Estimates for ideal, clean interfaces

Calculations on an I4/m Ti4O5(001)/P4/ncc Sr3SiO5(101) stack with ML-r2SCAN+rVV10 (remark: this method failed a lab check: work of separation) yield a work of separation of 1.79 J/m².

With ML-r2SCAN+rVV10, we obtain for a Fm-3m K2S(111)/P42/nmc HfO2(001) stack a work of separation of 0.3 J/m².

With ML-r2SCAN+rVV10, we obtain for an I4/mmm In(110)/Pm-3m HoHg(111) stack a work of separation of 2.02 J/m².

With ML-r2SCAN+rVV10, we obtain for R-3m SrCN2(01-12) on Cmm2 V2MoO8(010) a work of separation of 1.24 J/m².

With ML-r2SCAN+rVV10, we obtain for a Pm-3m TiIr3(111)/P6/mmm CoSn(0001) stack a work of separation of 5.14 J/m².

Calculations on Pm-3m LaPd3(100) on Imm2 Cu2SnTe3(010) with ML-r2SCAN+rVV10 yield a work of separation of 1.89 J/m².

With ML-r2SCAN+rVV10, we obtain for a R-3m AgScO2(01-12)/Pnma YScO3(100) stack a work of separation of 1.44 J/m².

Calculations on a Fd-3m TiW(110) [bcc (110)]/P6/mmm YbSi2(10-11) stack with ML-r2SCAN+rVV10 yield a work of separation of 3.13 J/m².

With ML-r2SCAN+rVV10, we obtain for a P4/nmm BiOI(001)/Pm-3m TlBr(110) stack a work of separation of 0.26 J/m².

With ML-r2SCAN+rVV10, we obtain for a R-3c FeBO3(10-11)/Pnma SrCaSn(100) stack a work of separation of 2.09 J/m².

With ML-r2SCAN+rVV10, we obtain for a R-3m Bi(01-12)/Cmcm BaPd(010) stack a work of separation of 1.22 J/m².

Calculations on a Fm-3m PbTe(111)/Imm2 SrSi6N8(010) stack with ML-r2SCAN+rVV10 yield a work of separation of 0.61 J/m².

Calculations on an Imm2 Cu2GeTe3(101)/Pnnm InS(101) stack with ML-r2SCAN+rVV10 (remark: this method failed a lab check: work of separation) yield a work of separation of 0.65 J/m².

Calculations on a C2/m Pt3Si(10-1)/Pnma Sb2Se3(100) stack with ML-r2SCAN+rVV10 (remark: this method failed a lab check: work of separation) yield a work of separation of 1.16 J/m².

Calculations on I4/mcm TiSb2(112) on P-62m Pd2Ge(11-21) with ML-r2SCAN+rVV10 yield a work of separation of 2.01 J/m².

With ML-r2SCAN+rVV10, we obtain for a Pm-3m Ti3AlN(110)/Fm-3m Ba2MgWO6(111) stack (remark: this method failed a lab check: work of separation) a work of separation of 2.32 J/m².

With ML-r2SCAN+rVV10, we obtain for a Pm-3m YPd3(111)/Pm-3m ScAl3(100) stack a work of separation of 3.29 J/m².

Calculations on a Cmcm BaPd(010)/Pm-3m Fe4N(110) stack with ML-r2SCAN+rVV10 yield a work of separation of 1.68 J/m².

Calculations on an Im-3m W(111)/Cmcm TiSi2(021) stack with ML-r2SCAN+rVV10 yield a work of separation of 4.69 J/m².

Calculations on a Fm-3m Yb(100)/P-3m1 AgScSe2(10-10) stack with ML-r2SCAN+rVV10 (remark: this method failed a lab check: work of separation) yield a work of separation of 1.91 J/m².

With ML-r2SCAN+rVV10, we obtain for Im-3m Na(111) on I41md NbAs(001) a work of separation of 1.4 J/m².

Calculations on a Fd-3m YPt2(110)/Fm-3m KH(110) stack with ML-r2SCAN+rVV10 (remark: this method failed a lab check: work of separation) yield a work of separation of 1.27 J/m².

Calculations on a P63/mmc Pt2B(10-10)/Pm-3m Sr3BiN(110) stack with ML-r2SCAN+rVV10 (remark: this method failed a lab check: work of separation) yield a work of separation of 1.41 J/m².

With ML-r2SCAN+rVV10, we obtain for La(111) on α-silicon nitride-structured Si3N4(10−10) (remark: this method failed its lab check) a work of separation of 3.4 J/m².